Rough figures, taken from calculations and perturbed at random.

Our approximate DFT (r2SCAN) estimate of the highest transition state energy for dopant hopping for the Zr–vacancy pair moving on the Ti sublattice in titanium dioxide (TiO2) (I4_1/amd, anatase, q=-4) (remark: The r2SCAN search in 96 sites also met a path whose top is at only about 2.0 eV) is about 2.9 eV.
For a La–Y defect pair (La_Zr–Y_Zr) in monoclinic zirconia, the pair binding energy (positive means attraction) for EF at the CBM at the approximate hybrid DFT (HSE06) level of theory is -0.1 eV.
Method: approximate HSE06 + spin-orbit coupling; property: ΔΦBn; structure: substitutional P on Si site 1 (4 Ti and 1 Si neighbors) in the film of the amorphous Ti0.50Si0.50/Si contact (sample 1); value: 0.14 eV.
The approximate r²SCAN+rVV10 with HSE06 band edges number for the Schottky barrier height for electrons of I4/mmm Hf3Te2(001) on Pbca HfO2(010) (remark: this method failed a lab check: a barrier's change between two metals on one substrate) is 1.92 eV.
The approximate r²SCAN+rVV10 with HSE06 band edges data give the valence band discontinuity ΔEv (positive if higher in WTeSe) for WSeTe on WTeSe (remark: this method failed a lab check: barrier for holes) as -0.2 eV.
In approximate DFT (r2SCAN), the vacancy–solute binding energy (positive values indicate attraction) associated with the Mn–vacancy pair moving on the Ta sublattice in tantalum (Ta) (Im-3m, bcc) is 0.21 eV.
Modelling Bi2Te2S on GeH (remark: this method failed a lab check: barrier for holes) with approximate r²SCAN+rVV10 with HSE06 band edges, one finds that the valence band discontinuity ΔEv (positive if higher in GeH) is 0.62 eV.
